A fitted model's guesses for known or invented materials.

Cr8CuFe7O24 [P-1, #2] | ML-DFT-HSE06 | predicted bandgap energy: 2.00 eV
BaCa2O3 [P-3m1, #164] | ML-DD-RSH-CAM with spin-orbit coupling | predicted bandgap energy: 5.38 eV
C16F10 [P2_1/c, #14] | ML-DFT-HSE06 | predicted bandgap energy: 2.89 eV
FrMg10P3Sb4 [P1, #1] | ML-DFT-HSE06 | predicted bandgap energy: 1.63 eV
sodium triniobate [Ia-3, #206] | ML-DFT-HSE06 | predicted bandgap energy: 3.84 eV
CaHg3F8 [Pm-3m] | ML-DFT-HSE06 | predicted bandgap energy: 3.51 eV
Ac2F12OTl6 [P-1, #2] | ML-DFT-HSE06 | predicted bandgap energy: 3.78 eV
BaTiNb2O8 [C2/m] | ML-GW (G₀W₀@r2SCAN) | predicted bandgap energy: 5.34 eV
CoCuPuNi3 [Cmcm] | ML-DFT-HSE06 | predicted bandgap energy: 0.00 eV
Er4EuMg2PS11 [R-3m, #166] | ML-DFT-HSE06 (remark: 4f levels left out) | predicted bandgap energy: 1.56 eV
Ba3Ge4In2Zn2 [P-3m1, #164] | ML-DFT-HSE06 | predicted bandgap energy: 0.00 eV
CaH6NaRh [F-43m, #216] | ML-DFT-HSE06 | predicted bandgap energy: 4.32 eV
Te8H10Se12O45 [P1] | ML-DFT-HSE06 | predicted bandgap energy: 4.52 eV
Al2Pd8Zn [C2/m, #12] | ML-DFT-HSE06 | predicted bandgap energy: 0.00 eV
Ba2MgP2 [Cmc2_1, #36] | ML-GW (G₀W₀@r2SCAN) | predicted bandgap energy: 1.90 eV
Na3TaMo2O6 [P-6m2] | ML-DFT-HSE06 | predicted bandgap energy: 2.05 eV
CuIn7Sn24Te32 [Cm, #8] | ML-HSEsol | predicted bandgap energy: 0.21 eV
Ca3MgGe2O8 [Pmmn] | ML-DFT-HSE06 | predicted bandgap energy: 5.23 eV
CsSrMnF6 [P-31c] | ML-DFT-HSE06 | predicted bandgap energy: 3.36 eV
K2TeI6 [R-3] | ML-DFT-HSE06 | predicted bandgap energy: 2.48 eV
Cd3Li2Na4Se12Si3 [P321, #150] | ML-G0W0 with spin-orbit coupling | predicted bandgap energy: 3.24 eV
BiEr4F30In4Li [P-1, #2] | ML-DFT-HSE06 (remark: 4f levels left out) | predicted bandgap energy: 4.18 eV
SrEuAg2Te2F2 [P4mm] | ML-DFT-HSE06 | predicted bandgap energy: 1.91 eV
Ag2B2KScTe6 [P-3, #147] | ML-DFT-HSE06 | predicted bandgap energy: 1.57 eV
double perovskite LuO6RuSr2 | ML-DFT-HSE06 | predicted bandgap energy: 2.28 eV
Cu3S3Te [P6_3/m, #176] | ML-DFT-HSE06 | predicted bandgap energy: 0.00 eV
Pd2IrSi [Fmmm] | ML-DFT-HSE06 | predicted bandgap energy: 0.00 eV
Au2BaF7 [C2/c, #15] | ML-DFT-HSE06 | predicted bandgap energy: 1.50 eV
TiC [Fm-3m] | ML-DFT-HSE06 | predicted bandgap energy: 0.00 eV
CaCu(PO4)I [P212121] | ML-DFT-HSE06 | predicted bandgap energy: 2.68 eV
Li3Se4Ta [I-43m, #217] | ML-DD-RSH-CAM with spin-orbit coupling | predicted bandgap energy: 2.12 eV
HfGeO4 [P2/c] | ML-HSEsol | predicted bandgap energy: 5.88 eV